Machine-learning estimates, not calculations

{"formula": "alpha-quartz SiO2", "sg": "P3221", "case": "complex of Al occupying one Si site and Ba at a site normally held by Si at nearest-neighbour separation", "xc": "ML-estimated HSE06", "remark": "shallow levels aren't counted", "energy of the +1/0 transition below the conduction band bottom [eV]": 6.32}
{"formula": "zinc-blende AlAs", "case": "Sb substituting for Al paired with a Co interstitial", "xc": "ML-estimated HSE06", "remark": "shallow levels aren't counted", "+3/+2 thermodynamic level below the CBM [eV]": 1.53}